Estimates for ideal, clean interfaces

{"compound": "SrNbO3 (100) (Pnma)/NaBr (110) (Fm-3m) interface", "method": "ML-predicted r2SCAN+rVV10", "remark": "this method failed a lab check: work of separation", "work of separation [J/m^2]": 1.06}
{"compound": "Pmmn Ag3Sn(100) on Pnma Cr3C(010)", "method": "ML-predicted r2SCAN+rVV10", "work of separation [J/m^2]": 3.32}
{"compound": "Bi3Se4 (0001) (R-3m)/MgBr2 (0001) (P-3m1) interface", "method": "ML-predicted r2SCAN+rVV10", "remark": "this method failed a lab check: work of separation", "work of separation [J/m^2]": 0.18}
{"compound": "Ir (110) (Fm-3m)/MnIr (112) (P4/mmm) interface", "method": "ML-predicted r2SCAN+rVV10", "work of separation [J/m^2]": 6.26}
{"compound": "Nb2GaC (0001) (P63/mmc)/Y3Ge5 (011) (Fdd2) interface", "method": "ML-predicted r2SCAN+rVV10", "work of separation [J/m^2]": 3.49}
{"compound": "BP (100) (F-43m)/ScPdSb (100) (F-43m) interface", "method": "ML-predicted r2SCAN+rVV10", "work of separation [J/m^2]": 2.47}
{"compound": "Mg (10-11) (P63/mmc)/MoO2 (101) (P42/mnm) interface", "method": "ML-predicted r2SCAN+rVV10", "work of separation [J/m^2]": 2.05}
{"compound": "Mo (110) (Im-3m)/TeO3 (01-12) (R-3c) interface", "method": "ML-predicted r2SCAN+rVV10", "remark": "this method failed a lab check: work of separation", "work of separation [J/m^2]": 6.79}